- ZnSe/AlAsP (93.75% P) interface on InP(001): ML-HSE06 with spin–orbit coupling (remark: this method failed a lab check) valence band offset ΔEv (positive if lower in AlAs0.0625P0.9375) -0.2 eV